Estimates from a network trained on simulations for real and hypothetical materials (not simulated directly).

When amorphous B65Al21Nb14 oxide is calculated with ML-r2SCAN+rVV10 (remark: a learned potential made the glass), the mass density ρm is 2.57 g/cm³.

We ran ML-r2SCAN+rVV10 on a-Te₀.₅₅Si₀.₃₈As₀.₀₇ (remark: a learned potential made the glass) and found that its mass density ρm is 4.27 g/cm³.

When amorphous Fe₀.₇₈Hf₀.₁₂Ni₀.₁ alloy is calculated with ML-r²SCAN (remark: a learned potential made the glass), the mass density ρm is 9.11 g/cm³.

We ran ML-r2SCAN+rVV10 on a-As₀.₆₂Te₀.₃₄Ge₀.₀₄ (remark: a learned potential made the glass) and found that its mass density ρm is 5.18 g/cm³.

When a-Zn₀.₅₅Si₀.₃Al₀.₁₅O₁.₃₈ is calculated with ML-r2SCAN+rVV10 (remark: a learned potential made the glass), the mass density ρm is 3.98 g/cm³.

We ran ML-r2SCAN+rVV10 on amorphous Cu70B30 oxide (remark: a learned potential made the glass) and found that its mass density ρm is 4.52 g/cm³.

We ran ML-r²SCAN on amorphous Mo₀.₅₅Al₀.₃Cu₀.₁₅ alloy (remark: a learned potential made the glass) and found that its mass density ρm is 7.79 g/cm³.

When a-W₀.₅₅Si₀.₄₅O₂.₅₅ is calculated with ML-r2SCAN+rVV10 (remark: a learned potential made the glass), the mass density ρm is 4.21 g/cm³.

When amorphous Fe₀.₇₄Zr₀.₁₇Y₀.₀₉ alloy is calculated with ML-r²SCAN (remark: a learned potential made the glass), the mass density ρm is 6.99 g/cm³.

We ran ML-r2SCAN+rVV10 on amorphous Si45Ca44B11 oxynitride with 50% N (remark: a learned potential made the glass) and found that its mass density ρm is 2.81 g/cm³.

We ran ML-r²SCAN on amorphous Ni₀.₄₄C₀.₂₃Au₀.₂₂Ta₀.₁₁ alloy (remark: a learned potential made the glass) and found that its mass density ρm is 12.30 g/cm³.

We ran ML-r2SCAN+rVV10 on amorphous boron aluminum oxynitride (Al/(B+Al) = 0.42, N/(N+O) = 0.3) (remark: a learned potential made the glass) and found that its mass density ρm is 2.49 g/cm³.